Surrogate-model predictions for possibly hypothetical materials (not calculations)

Calculations on Cs2GeBrF5 (Fdd2) with ML-r²SCAN+rVV10 shifted to the HSE06 gap yield a birefringence Δn at 589 nm of 0.043.

Calculations on CsTaBr6 (R32) with ML-r²SCAN+rVV10 shifted to the HSE06 gap yield a birefringence Δn at 589 nm of 0.0199.